Properties predicted by machine learning for materials that may not exist.

crystalline Al3YC4 on amorphous Al2O3 / ML-r2SCAN (remark: a learned potential made the glass) / unrelaxed work of separation: 2.55 J/m²
Sc3Mo on amorphous ZrO2 / ML-r2SCAN (remark: a learned potential made the glass) / unrelaxed work of separation: 4.60 J/m²